{"formula": "amorphous Ti59Al26Bi15 oxide", "xc": "ML-r²SCAN+rVV10", "remark": "a learned potential made the glass", "density [g/cm³]": 4.72}
{"formula": "In₇Ni₃", "sg": "Im3̄m", "case": "In and Ni on each other's sites, charge: 0", "xc": "ML-r2SCAN", "energy to exchange two nearby atoms [eV]": 2.29}
{"formula": "non-crystalline Ti₀.₁₉As₀.₂₃S₀.₅₈", "xc": "ML-r²SCAN with HSE06's shift", "remark": "a learned potential made the glass; this method failed a lab check", "predicted Tauc gap [eV]": 1.71}
{"formula": "rhombohedral GaF₃ (101̄4) contacted by hexagonal Hf (0001)", "xc": "ML-r²SCAN+rVV10 with HSE06 band edges", "remark": "this method failed a lab check", "electron barrier [eV]": 1.02}
{"formula": "Ag₃HfInO₅", "sg": "P3̄1m", "xc": "ML-r2SCAN", "remark": "without LO-TO splitting", "highest zone-center phonon frequency [cm⁻¹]": 669}
{"formula": "Hf₃Ge₂ on Cd₂SeTe (001)", "xc": "ML-r²SCAN with HSE06 band edges", "remark": "this method failed a lab check", "electron barrier [eV]": -0.01}
{"formula": "amorphous Sn80La16Ge4 oxide", "xc": "ML-r²SCAN+rVV10", "remark": "a learned potential made the glass", "density [g/cm³]": 6.42}
{"formula": "Ir₃Li₄P₃Se₉Sn₂", "sg": "Pmn2₁", "case": "for T = 300 K", "xc": "ML-r2SCAN", "isotopically pure lattice thermal conductivity [W/(m K)]": 3.14}
{"formula": "FeSi₅", "sg": "P6̄2m", "case": "(112̄1) face", "xc": "ML-r2SCAN", "adsorption energy of CO by r2SCAN [eV]": -1.61}
{"formula": "Im-3m Mo(100) on P63mc AlN(10-10)", "xc": "ML-r²SCAN+rVV10", "remark": "this method failed a lab check", "work of separation [J/m²]": 2.78}
{"formula": "Ba2VN3", "sg": "Cmce", "case": "S on N's site", "xc": "ML-HSE06", "remark": "further charges may be stable", "transition level above valence band (+1/0) [eV]": 1.92}
{"formula": "WSe2", "sg": "R3m", "case": "Se on W's site", "xc": "ML-HSE06", "remark": "further charges may be stable", "transition level above valence band (0/-1) [eV]": 0.77}
{"formula": "Ba₂Cd₂S₅Tl₂", "sg": "C2/m", "xc": "ML-r2SCAN", "remark": "without LO-TO splitting", "highest zone-center phonon frequency [cm⁻¹]": 286}
{"formula": "Cs6BAs3", "sg": "R-3m", "case": "at 300 K", "xc": "ML-r²SCAN+rVV10", "isotopically pure lattice thermal conductivity [W/(m K)]": 0.36}
{"formula": "Hg in Al at 900 K", "xc": "ML-r2SCAN", "free energy of segregation to grain boundaries [eV]": -0.42}
{"formula": "Mn₃Hf/amorphous ZrO₂", "xc": "ML-r2SCAN", "remark": "a learned potential made the glass", "unrelaxed work of separation [J/m²]": 3.73}